a-Al2O3–Y2O3–HfO2 (37.1 mol% Al2O3, 24.2 mol% Y2O3, 38.7 mol% HfO2) was studied in ML-r2SCAN+rVV10 (remark: a learned potential made the glass), where its formation energy equals -3.56 eV/atom. Within ML-r2SCAN, the (31-3) surface of V2Sb5W5 (space group C2/m) is found to have a surface energy of 0.85 J/m². The (20-1) surface of La3Sc7Ir4 (space group C2/m) was studied in ML-RPBE, where its adsorption energy of Cl by RPBE equals -2.76 eV. BiInO3(110) (Pna21)/Cu3NbSe4(100) (P-43m) was studied in ML-r2SCAN+rVV10 with HSE06 band edges, where its valence offset (film less substrate) equals -1.17 eV. monoclinic MgMn3Be3NiO8 (space group P21/c) was studied in ML-r2SCAN+U, where its bulk modulus equals 168 GPa. Within ML-r2SCAN, the (121) face of orthorhombic La3Au (space group Pnma) is found to have a work function of 3.01 eV. Tl vacancy in Ce3Y2Tl3P2S14 (space group P1) (in the growth that favours it most) was studied in ML-r2SCAN+rVV10 with HSE06 band edges (remark: further charges may be stable), where its formation energy with Fermi level in mid gap equals 0.00 eV. The (301) face of tetragonal Sr2IrAgN (space group P4/mmm) was studied in ML-r2SCAN, where its adsorption energy of NH3 by r2SCAN equals -0.89 eV. orthorhombic CdAl4Se7 (space group Pmn21) was studied in ML-r2SCAN+rVV10, where its bulk modulus equals 28.4 GPa. orthorhombic KMn3Tl2F14 (space group Pnc2) was studied in ML-r2SCAN, where its electron effective mass equals 3.0 electron masses. Within ML-r2SCAN, Ba3Sr3Pd4 (space group I4/mmm) is found to have a shear modulus of 13.5 GPa. Within ML-r2SCAN+rVV10 with HSE06 band edges, ZrMo2(110) (Fd-3m)/MoS2(0001) (P63/mmc) (remark: this method failed a lab check) is found to have an electron barrier of 0.60 eV. Within ML-r2SCAN with hybrid band edges, a ScO1.09N0.27/GaAs gate stack (remark: a learned potential made the glass; this method failed a lab check) is found to have an electron barrier of 1.57 eV. Within ML-r2SCAN, a single iridium impurity atom in fcc Co is found to have a heat of solution from its element of 0.20 eV. Within ML-r2SCAN, orthorhombic ordered Cs0.5Li0.5LaO2 (space group Cmcm) is found to have an estimated band gap of 3.60 eV. Within an ML model of a learned potential, a-Se49Si21Te21Sb9 is found to have a density of 4.02 g/cm³.